Provenance: each value below was estimated by a machine-learned model emulating the named method, and none was calculated or measured. Some random noise has been added.

This section concerns the (Mg_Si–Hf_i) defect complex in zircon-type HfSiO4, whose binding energy of the complex for neutral pair from neutral constituents (energy released on pairing) in ML-predicted HSE is 10.3 eV.
Going by ML-predicted HSE, the complex binding energy (neutral defects, positive if bound) for Cu on Si's site next to Mg on Si's site in zinc-blende SiGe (F-43m, an ordered alloy) should be 0.7 eV.
For a system consisting of a pair made of Cu-site Ni and a Cu vacancy in Cu₂O (copper(I) oxide) (Pn3̄m), the ML-predicted HSE complex binding energy (neutral defects, positive = bound) is 1.3 eV.
The predicted total binding energy (fully separated minus clustered, neutral charge states throughout) for a monovacancy with three S and one Mg substituted in its first shell in diamond cubic silicon, using ML-predicted HSE, is 9.9 eV.
Q: What is the ML-predicted r2SCAN+rVV10 relaxed work of separation (impurity left on the energetically preferred surface) for Al<sub>3</sub>Sc (111)/MgF<sub>2</sub> (110) (rutile type) with O at 2.5 atoms per nm² between film and substrate (remark: this method failed a lab check: a work of adhesion's change between two substrates)? A: about 0.6 J m-2.
ML-predicted HSE | a complex of a Sr-on-Si substitution and a Cr-on-Si substitution in zinc blende Si0.5Ge0.5 (chemically ordered alloy) | complex binding energy (neutral defects, > 0 is attractive) | about 0.9 eV
For a W–As defect pair (Wᵢ–As_Hf) in o-hafnium oxide (Pca2₁), the binding energy (positive if they attract) (between neutral defects) expected from ML-predicted HSE is 3.0 eV.
Within the ML-predicted r2SCAN+rVV10 approximation, the relaxed separation work (lower of the values for leaving the impurity on the film or on the substrate) for the TiN (001)-on-Ta<sub>2</sub>C (01-11) (anti-CdI2 type) interface carrying H at an areal density of 4.8 nm^-2 (remark: this method has passed no lab check, and failed one on pairs that react) takes the value 2.0 J m-2.
Next is Nb (110) in contact with LiYF<sub>4</sub> (101) (scheelite type) across an interface containing 2.2 atoms of P per square nanometre (remark: this method failed a lab check: a work of adhesion's change between two substrates), where ML-predicted r2SCAN+rVV10 puts the interfacial work of separation at 0.8 J m-2.
We consider V (110) deposited over 2.3 atoms of O per square nanometre on TeO<sub>2</sub> (101) (paratellurite type) (remark: not checked against measurements), for which the ML-predicted r²SCAN relaxed interfacial work of separation is about 4.11 J m-2.
Using ML-predicted HSE, we find that the pairing energy (positive if bound) for neutral defects for a Sn–Ag defect pair (SnGe–AgGe) in zinc-blende SiGe (alloy in an ordered configuration) is about 0.19 eV.
Our ML-predicted r²SCAN estimate of the relaxed interfacial work of separation for Rh (111) on KTaO<sub>3</sub> (110) (cubic perovskite type) with 8.9 atoms of N per square nanometre where the two meet (remark: not checked against measurements) is 0.2 J m-2.
For the impurity-modified work of separation of the Mo (110)/ScPO<sub>4</sub> (100) (zircon type) junction incorporating 1.1e15 atoms/cm² of F (remark: not checked against measurements), ML-predicted r²SCAN yields 0.4 J m-2.
In this work, the relaxed work of separation (cost per unit area of detaching the film, with the impurity on the more favourable face) for the Cd (0001)-on-NiGe (111) (MnP type) interface carrying H at a coverage of 0.82 ML (remark: this method has passed no lab check, and failed one on pairs that react) at the ML-predicted r2SCAN+rVV10 level is 0.8 J m-2.
When the defect in diamond-cubic Ge (Fd-3m) made by adding the Mo interstitial to a dopant-vacancy complex of composition Sn2V (remark: all defects neutral) is treated with ML-predicted HSE, the binding energy of the added interstitial is 1.9 eV.
For the interfacial dopant segregation energy of amorphous Al<sub>0.5</sub>Ca<sub>0.5</sub>O<sub>0.91</sub>N<sub>0.23</sub> on Si<sub>3</sub>Ge (001) with interstitial Cu at the interface (remark: an idealized interface; a learned potential made the glass), ML-predicted r²SCAN yields -0.47 eV.
